Estimates for ideal, clean interfaces

## Pa (110)/Y₅Ge₃ (0001) stack
ML-estimated r2SCAN+rVV10 results
work of separation: 2.5 J/m²

## TiN (001)–W₂C (101) interface
ML-estimated r2SCAN+rVV10 results
remark: this method has passed no lab check, and failed one on pairs that react
work of separation: 3.05 J/m²

## fcc Co (111)/PdS (101) stack
ML-estimated r2SCAN+rVV10 results
remark: this method failed a lab check: work of separation
work of separation: 2.3 J/m²

## Pm-3m NiAl(110) on Fm-3m CoO(100)
ML-estimated r2SCAN+rVV10 results
remark: this method failed a lab check: work of separation
work of separation: 1.41 J/m²

## V (110)/WC (101̄1) stack
ML-estimated r2SCAN+rVV10 results
work of separation: 5.41 J/m²

## Al3Sc(111) on KMgF3(110) (cubic perovskite structure)
ML-estimated r2SCAN+rVV10 results
remark: this method failed a lab check: a work of adhesion's change between two substrates
work of separation: 0.54 J/m²

## Cu₆Sn₅ (001)/LuMg (110) stack
ML-estimated r2SCAN+rVV10 results
work of separation: 2.59 J/m²

## ZrH₂ (112)/VNi₃ (112) stack
ML-estimated r2SCAN+rVV10 results
work of separation: 3.35 J/m²

## Fe (110)–C49-structured TiSi₂ (111) interface
ML-estimated r2SCAN+rVV10 results
remark: this method has passed no lab check, and failed one on pairs that react
work of separation: 4 J/m²

## TiB₂ (101̄2)/MnGa (001) stack
ML-estimated r2SCAN+rVV10 results
work of separation: 4.56 J/m²

## PtCoO₂ (011̄2)/Nb₂AlC (101̄0) stack
ML-estimated r2SCAN+rVV10 results
work of separation: 2.27 J/m²

## I4122 CdAs2(100) on P4/nmm AgLaOS(001)
ML-estimated r2SCAN+rVV10 results
work of separation: 1.16 J/m²

## Fm-3m SrO(100) on P21/m HfSe3(001)
ML-estimated r2SCAN+rVV10 results
work of separation: 0.42 J/m²

## LaH₂ (110)/ScRh₃ (111) stack
ML-estimated r2SCAN+rVV10 results
work of separation: 2.14 J/m²

## Pm-3m HoRh(100) on Pm-3m MgPd(110)
ML-estimated r2SCAN+rVV10 results
work of separation: 2.96 J/m²

## TaB (001)/hexagonal NbN (101̄2) stack
ML-estimated r2SCAN+rVV10 results
work of separation: 4.6 J/m²

## ScRh₃ (110)/KLaTe₂ (101̄4) stack
ML-estimated r2SCAN+rVV10 results
remark: this method failed a lab check: work of separation
work of separation: 1.65 J/m²

## Fm-3m Co2FeSi(110) on P4/mbm Mo3B2(100)
ML-estimated r2SCAN+rVV10 results
work of separation: 4.87 J/m²

## I4/mmm MoSi2(110) on P212121 BaGeO3(001)
ML-estimated r2SCAN+rVV10 results
remark: this method failed a lab check: work of separation
work of separation: 0.9 J/m²

## Nb₃Au (111)/TaMoN (001) stack
ML-estimated r2SCAN+rVV10 results
work of separation: 2.55 J/m²

## W₂C (101)/ScB₂ (101̄1) stack
ML-estimated r2SCAN+rVV10 results
work of separation: 4.21 J/m²

## I4/mmm TiAl3(112) on P63/mmc Ti2GaC(0001)
ML-estimated r2SCAN+rVV10 results
work of separation: 3.95 J/m²

## Pm-3m VRh3(100) on Fd-3m LaNi2(111)
ML-estimated r2SCAN+rVV10 results
work of separation: 3.31 J/m²

## ZnGa₂Se₄ (100)/KAlF₄ (001) stack
ML-estimated r2SCAN+rVV10 results
work of separation: 0.09 J/m²